A fitted model's guesses for known or invented materials (not first-principles results):

When C at the O position in SnTiO$_3$ in P2$_1$/m is calculated with ML-DFT-HSE06 (remark: further charges may be stable), the (0/+) level relative to the valence band maximum is 1.08 eV.
When C at the O position in ZnO$_2$ (zinc peroxide) in Pa-3 is calculated with ML-DFT-HSE06 (remark: further charges may be stable), the (0/+) level relative to the valence band maximum is 1.15 eV.
We ran ML-DD-RSH-CAM on Mn at the Sc position in Sc$_2$BaO$_4$ in P2$_1$/c (remark: further charges may be stable) and found that its (0/+) level relative to the valence band maximum is 2.18 eV.
We ran ML-DD-RSH-CAM on C on O's site in Ba3ZnPtO6 in R-3c (remark: further charges may be stable) and found that its (0/+) level relative to the valence band maximum is 2.26 eV.